{"formula": "Sc7V9O24", "sg": "P1, triclinic", "xc": "ML-r2SCAN+U", "hole effective mass [m_e]": 19.5}